Estimated by a model fitted to DFT

Calculations on P-62m TaN(10-11) on Pnma BaCO3(101) with surrogate r2SCAN+rVV10 (remark: this method failed a lab check: work of separation) yield an interface separation energy of 1.29 J/m^2.
With surrogate r2SCAN+rVV10, we obtain for the orthorhombic perovskite NaMgF3(001)/cubic AlAs(100) interface an interface separation energy of 0.75 J/m^2.